Approximate values: calculated results with some random noise added.

If approximate hybrid DFT (HSE06) is used for the W_Mo–F_S center in 2H-MoS2, the resulting binding energy of the complex (F_S[+] + W_Mo[0] -> (F_S–W_Mo)[+], positive means attraction) is -0.13 eV.
The approximate r2SCAN with HSE06 band edges Schottky barrier height for holes for Sr on AlSb(110) (remark: this method failed a lab check: a barrier's change between two contacts on one III–V crystal; this method failed a lab check: a barrier's change between two nitrides or other such compounds on Si or Ge) is 1.2 eV.
Density functional theory with approximate r2SCAN+rVV10 with HSE06 band edges puts the band offset CBM(top layer) − CBM(bottom layer) for the 2D heterostructure MoTe2/PtS2 at 0.8 eV.
For the energy at the As site in bulk In0.5Ga0.5As relative to the main interface site of the In0.5Al0.5As/In0.5Ga0.5As(001) heterojunction with an interfacial Bi_As defect (1.44×10¹⁴ atoms/cm²), approximate hybrid DFT (HSE06) yields -0.01 eV.
For diffusion of interstitial P in orthorhombic Si2N2O (#36, q=+1), we find the approximate DFT (r2SCAN) upper-bound migration barrier for 2D percolation within the (1 0 0) plane to be about 2.80 eV.
At the approximate r2SCAN+rVV10 with HSE06 band edges level, the band offset CBM(top layer) − CBM(bottom layer) for BiOCl on HfSe3 is about 0.48 eV.
Checked the approximate hybrid DFT (HSE06) binding energy of the complex (neutral defects, positive means attraction) for As on B's site next to Be on B's site in cubic BAs (F-43m) and got 2.2 eV.
What does approximate DFT (r2SCAN) give for the three-dimensional migration energy of Ge migration by the interstitial mechanism in SrTiO3 (I4/mcm, tetragonal, charge +4)? 0.9 eV.
With approximate r2SCAN+rVV10 with HSE06 band edges, the band offset VBM(bottom layer) − VBM(top layer) for WSeTe on Mo0.5W0.5Te2 (remark: this method failed a lab check: barrier for holes) is about -0.24 eV.
The approximate r2SCAN+rVV10 with HSE06 band edges functional places the band offset VBM(bottom layer) − VBM(top layer) for the 2D heterostructure MoSTe/Mo0.75W0.25S2 (remark: this method failed a lab check: barrier for holes) at about -1.8 eV.
This section concerns Lu on Hf's site next to Sr on Hf's site in monoclinic HfO2 (P21/c) (remark: the host may rearrange around Lu_Hf–Sr_Hf(0); the host may rearrange around Sr_Hf(0)), whose binding energy of the complex (neutral defects, positive means attraction) in approximate hybrid DFT (HSE06) is about 0.88 eV.
Estimated segregation energy normalised per defect for a Σ11(113) grain boundary in Ir with P for its roomy atom (approximate r2SCAN (VASP, on a learned potential's structure, cutoff ev: 450, mesh ang: 32)): about -1.6 eV.
Applied to the Sc_Si–B_C center in 4H-SiC (#186) (remark: B_C–Sc_Si(+3) can rearrange into a lower defect; B_C–Sc_Si(+3) has rearranged away from the named sites; B_C–Sc_Si can rearrange into a lower defect), approximate hybrid DFT (HSE06) gives the charge-state transition level (0/3+) under the CBM as about 2.69 eV.
For the relative energy of the most stable configuration found at 4.09 Å separation (q = -1, closest pair set to zero) for C on O's site next to Ta on Hf's site in HfZrO4 (Pc, an ordered alloy), the approximate DFT (r2SCAN) value is 0.80 eV.
Approximate r2SCAN (VASP, relaxed, k points: 4) segregation energy relative to the bulk for As in a void of the film (site 3, with 2 Ti and 6 Si as neighbours) at a contact of amorphous Ti0.50Si0.50 on Si, sample 6: about 0.5 eV.
The work of separation that approximate r2SCAN+rVV10 assigns to a BaTiO3(11-20) (R3m)/CeO2(110) (Fm-3m) stack is 2.27 J/m^2.
In the approximate r2SCAN+rVV10 description of a Ti3Al(0001) (P63/mmc)/Sm2O2S(0001) (P-3m1) stack (remark: this method failed a lab check: work of separation), the work of separation is 1.9 J/m^2.
The entry for La migration by the vacancy mechanism in SnO2 (P42/mnm, rutile, on Sn's site, paired with a vacancy of Sn, charge -5) (remark: The guest and the vacancy have formal charges of one sign, so they may repel, and be kept together only by the definition) records the approximate DFT (r2SCAN) highest solute-jump saddle-point energy Esp as about 1.1 eV.
